| compound | space group | method | result |
|---|---|---|---|
| V2SiO5 | Fddd | ML-r2SCAN | direction-averaged coefficient of linear thermal expansion (CLTE) at 300 K 4 ×10⁻⁶ K⁻¹ |
| RbKCl2F2 | I4mm | ML-r2SCAN, quasi-harmonic to first order | r²SCAN orientation-averaged coefficient of linear thermal expansion at 300 K 36 ×10⁻⁶ K⁻¹ |
| GaYSb2 | I-42d | ML-r2SCAN+rVV10 | direction-averaged coefficient of linear thermal expansion (CLTE) at 300 K 10 ×10⁻⁶ K⁻¹ |
| Ta6Ni16Zn7 | Fm-3m | ML-r2SCAN | direction-averaged coefficient of linear thermal expansion (CLTE) at 300 K 10 ×10⁻⁶ K⁻¹ |
| MgFeO2 | P63/mmc | ML-r2SCAN+U | direction-averaged coefficient of linear thermal expansion (CLTE) at 300 K 11 ×10⁻⁶ K⁻¹ |
| Ba2LiGaSi2 | P-4m2 | ML-r2SCAN+rVV10, quasi-harmonic to first order | r²SCAN orientation-averaged coefficient of linear thermal expansion at 300 K 16 ×10⁻⁶ K⁻¹ |
| BaRh2Li2 | I4/mmm | ML-r2SCAN | direction-averaged coefficient of linear thermal expansion (CLTE) at 300 K 17 ×10⁻⁶ K⁻¹ |
| LiSH | P4/nmm | ML-r2SCAN+rVV10 | direction-averaged coefficient of linear thermal expansion (CLTE) at 300 K 31 ×10⁻⁶ K⁻¹ |
| Na2CrSb2MoO10 | P21/c | ML-r2SCAN | direction-averaged coefficient of linear thermal expansion (CLTE) at 300 K 10 ×10⁻⁶ K⁻¹ |
| RhIrZnIn | F-43m | ML-r2SCAN | direction-averaged coefficient of linear thermal expansion (CLTE) at 300 K 10 ×10⁻⁶ K⁻¹ |
| Mg3HgCd2 | I41/amd | ML-r2SCAN, quasi-harmonic to first order | r²SCAN orientation-averaged coefficient of linear thermal expansion at 300 K 23 ×10⁻⁶ K⁻¹ |
| LaPdZn4 | Pmma | ML-r2SCAN, quasi-harmonic to first order | r²SCAN orientation-averaged coefficient of linear thermal expansion at 300 K 17 ×10⁻⁶ K⁻¹ |
| NdCoSi3 | I4mm | ML-r2SCAN, quasi-harmonic to first order | r²SCAN orientation-averaged coefficient of linear thermal expansion at 300 K 10 ×10⁻⁶ K⁻¹ |
| Mn2Nb3Co16 | I4/mmm | ML-r2SCAN, quasi-harmonic to first order | r²SCAN orientation-averaged coefficient of linear thermal expansion at 300 K 11 ×10⁻⁶ K⁻¹ |
| Y2V4Zn2Te10O5 | C2/m | ML-r2SCAN | direction-averaged coefficient of linear thermal expansion (CLTE) at 300 K 13 ×10⁻⁶ K⁻¹ |
| BaHfGeN3 | I4/mmm | ML-r2SCAN, quasi-harmonic to first order | r²SCAN orientation-averaged coefficient of linear thermal expansion at 300 K 8 ×10⁻⁶ K⁻¹ |
| Rh4P8Zn3 | I4/mmm | ML-r2SCAN, quasi-harmonic to first order | r²SCAN orientation-averaged coefficient of linear thermal expansion at 300 K 9 ×10⁻⁶ K⁻¹ |
| Y2O2(TeO3) | P21/c | ML-r2SCAN, quasi-harmonic to first order | r²SCAN orientation-averaged coefficient of linear thermal expansion at 300 K 8 ×10⁻⁶ K⁻¹ |
| CsGaTeS | Cc | ML-r2SCAN | direction-averaged coefficient of linear thermal expansion (CLTE) at 300 K 23 ×10⁻⁶ K⁻¹ |
| Ti2Si | P-62m | ML-r2SCAN, quasi-harmonic to first order | r²SCAN orientation-averaged coefficient of linear thermal expansion at 300 K 8 ×10⁻⁶ K⁻¹ |
| Sr2CdGe2O7 | P-421m | ML-r2SCAN+U | direction-averaged coefficient of linear thermal expansion (CLTE) at 300 K 10 ×10⁻⁶ K⁻¹ |
| Ta4O5 | I4/m | ML-r2SCAN | direction-averaged coefficient of linear thermal expansion (CLTE) at 300 K 5 ×10⁻⁶ K⁻¹ |
| Co2Si3Ir2Pd | R-3m | ML-r2SCAN, quasi-harmonic to first order | r²SCAN orientation-averaged coefficient of linear thermal expansion at 300 K 10 ×10⁻⁶ K⁻¹ |
| ThPa3C4 | Cm | ML-r2SCAN+rVV10, quasi-harmonic to first order | r²SCAN orientation-averaged coefficient of linear thermal expansion at 300 K 6 ×10⁻⁶ K⁻¹ |